Machine-learning estimates, not calculations

| Crystal | Symmetry | Case | Method | Remark | Result |
|---|---|---|---|---|---|
| GaN | - | Si_Ga–Mnᵢ complex | surrogate DFT-HSE06 | shallow levels aren't counted | (3+/2+) level relative to the valence band maximum 1.02 eV |
| monoclinic HfO2 | P21/c | Zr on Hf's site next to interstitial Cr | surrogate DFT-HSE06 | - | pair binding energy (energy cost of separating the pair) for Zr_Hf⁰ + Crᵢ³⁺ → (Zr_Hf–Crᵢ)³⁺ 0.05 eV |
| ceria (CeO₂) | Fm3̄m, no. 225 | Be_Ce–W_Ce complex | ML-estimated DFT-HSE06 | - | pair binding energy (energy cost of separating the pair) for neutral defects 4.25 eV |
| cubic diamond (C) | - | As_C–Liᵢ complex | ML-DFT-HSE06 | - | pair binding energy (energy cost of separating the pair) for As_C¹⁺ + Liᵢ¹⁻ → (As_C–Liᵢ)⁰ 3.27 eV |
| InGaZnO₄ | P2/m, no. 10 | Fe_In–Ti_In complex, chemically ordered alloy | ML-predicted DFT-HSE06 | shallow levels aren't counted | (1+/0) level relative to the valence band maximum 2.18 eV |
| AlAs | - | diffusion of the La_Al-V_Al complex, q = -3 | ML-estimated DFT-HSE06 | - | migration barrier 2.38 eV |
| TiO₂ | P4₂/mnm, no. 136 | copper interstitial migration, rutile, q = +3 | estimated DFT-r2SCAN | - | migration barrier 0.44 eV |
| cubic In₂O₃ | - | N_O–Cᵢ complex | ML-predicted DFT-HSE06 | - | pair binding energy (energy cost of separating the pair) for N_O¹⁻ + Cᵢ²⁺ → (N_O–Cᵢ)¹⁺ 2.35 eV |
| α-Al₂O₃ | - | Ga_O–Cuᵢ complex | estimated DFT-HSE06 | shallow levels aren't counted | (2+/1+) level relative to the valence band maximum 3.15 eV |
| ZnTe | - | tungsten interstitial migration, q = +1 | ML-predicted DFT-r2SCAN | - | migration barrier 1.06 eV |
| GaAs | - | Si_Ga–Mnᵢ complex | ML-DFT-HSE06 | - | pair binding energy (energy cost of separating the pair) for Si_Ga¹⁺ + Mnᵢ¹⁺ → (Si_Ga–Mnᵢ)²⁺ -0.21 eV |
| ZnSe | - | barium interstitial migration, q = +2 | surrogate DFT-HSE06 | - | migration barrier 1.17 eV |